# Predictions of a model fitted to DFT for real and hypothetical materials (not simulated directly)

Within ML-r2SCAN+rVV10, P2₁/c LaVO₄(001)/Cmcm BaZnOS(010) (remark: this method failed a lab check) is found to have an interface separation energy of 0.71 J/m^2.

Within ML-r2SCAN+rVV10 with HSE06 band edges, MgSiN₂(100) with a Rh(001) overlayer is found to have a barrier height ΦBn of 3.45 eV.

the scandium bismuth selenide ScBiSe₃ (space group P2₁/m, no. 11) was studied in ML-r2SCAN and r2SCAN+rVV10, where its electronic contribution to the dielectric constant equals 9.8.

SrFe₂(V₂O₇)₂ (space group P-1, no. 2) was studied in ML-r2SCAN+U, where its CBM effective mass equals 14.4 m_e.

Ba₁₈Ta₄Sb₃Mo₂Au₁₁ (space group P-6m2, no. 187) was studied in ML-DFT-r2SCAN, where its plasma frequency ωp equals 1.35 eV.

Within ML-DFT-r2SCAN, the (11-1) surface plane of barium palladium phosphide Ba₆PdP (space group C2/m, no. 12) is found to have a workfunction of 2.28 eV.

Within ML-DFT-r2SCAN, the lanthanum magnesium aluminum sulfide LaMgAlS₄ (space group Imma, no. 74) is found to have a Tr(κL)/3 of the isotopically pure material at 300 K (BTE, r2SCAN functional) of 3.3 W/(m·K).

Within ML-r2SCAN+rVV10 with HSE06 band edges, monolayer WSe2 on ZrSiTe (remark: this method failed a lab check) is found to have a barrier height ΦBn of 1.43 eV.